Machine-learning estimates, not calculations

When a Fm3̄m ScB₁₂(111)/I4/mmm TiGa₃(001) stack is calculated with estimated r2SCAN+rVV10, the work of separation is 4.69 J/m².

When an I4/mmm La₂O₂Te(103)/P4₂/mnm GeO₂(110) stack is calculated with estimated r2SCAN+rVV10, the work of separation is 1.05 J/m².

We ran estimated r2SCAN+rVV10 on a Pbcn FeAl₃Si₂(110)/P6/mmm ScB₂(101̄1) stack and found that its work of separation is 3.07 J/m².

We ran estimated r2SCAN+rVV10 on a Pm3̄m NbIr₃(100)/I4/mmm NbGa₃(001) stack and found that its work of separation is 5.86 J/m².